Within ML-r2SCAN, amorphous Sb56Y44 oxynitride with 9% N (remark: a learned potential made the glass) is found to have a predicted gap with tail states of 2.7 eV.

Within ML-r²SCAN+rVV10, a-In–Zn–Al–O (26.8 at.% In, 12.8 at.% Zn, 3 at.% Al and 57.4 at.% O) (remark: a learned potential made the glass) is found to have a Young's modulus of 106 GPa.

monoclinic strontium nickel antimonide SrNi3Sb2 (C2/m) was studied in ML-r²SCAN, quasi-harmonic to first order, where its direction-averaged linear expansion coefficient α_L(300 K) computed with the r2SCAN functional equals 15 ppm/°C.

Within ML-r2SCAN, cubic scandium gallium carbide Sc3GaC(100) surface (Pm-3m) is found to have a γ_surf of 1.5 J m⁻².

Si15AsF64 (P-43m) was studied in ML-HSE06, where its electronic contribution to the dielectric constant equals 1.9.

monoclinic intermetallic Ca2Ir2Ga3(110) surface (C2/m) was studied in ML-r2SCAN, where its γ_surf equals 1.1 J m⁻².

Within ML-r2SCAN, the (120) surface of LiSnSe2 (P-1) is found to have an ionization energy of 5.5 eV.

Within an ML model of the study of a defect (r²SCAN, against HSE06's band edges), the Na interstitial in cubic zinc selenide ZnSe (F-43m) (remark: further charges may be stable) is found to have a defect formation enthalpy at mid-gap E_F under the growth conditions most favourable to the defect of 0.9 eV.